Estimates for ideal, clean interfaces

{"formula": "NiGe(001) on a hexagonal Co(10-10) substrate", "xc": "ML-estimated r²SCAN+rVV10", "ideal work of separation (W_sep) [J m⁻²]": 3.1}